| Compound | Symmetry | Case | Method | Result |
|---|---|---|---|---|
| Cu3PdY2 | Pmm2 | (011) face | ML-r²SCAN | r²SCAN ΔE_ads(C) 2.45 eV |
| MgN3TaTi | R3m | (01-18) face | an ML model of the study of adsorption in HSE06+D4 (starting from r2SCAN's structures) | O* adsorption energy ΔE_ads (hybrid DFT, HSE06+D4) -1.57 eV |
| Er3Ru2SnGe2 | Cmcm | (010) surface | an ML model of the study of adsorption in HSE06+D4 (starting from r2SCAN's structures) | CO adsorption energy (HSE06+D4) -1.81 eV |
| Ti6Nb5Pd | Immm | (105) surface | ML-RPBE | DFT-RPBE adsorption energy E_ads of H -0.95 eV |
| As3NaSi2 | Cc | (001) face | ML-r²SCAN | r²SCAN ΔE_ads(H) -0.20 eV |
| MnSc4 | I4/m | (110) face | ML-r²SCAN | r2SCAN-calculated adsorption energy E_ads for CO -3.39 eV |
| Co7Mn | Fm-3m | (331) face | ML-RPBE | DFT-RPBE adsorption energy E_ads of Cl -1.35 eV |
| Ti4RhAg | P4/mmm | (112) surface | ML-BEEF-vdW, on RPBE's structures | E_ads(H) from BEEF-vdW -0.97 eV |